Within ML-r²SCAN, Ca3Rh (C2/m) is found to have a room-temperature resistivity of 18 μΩ·cm.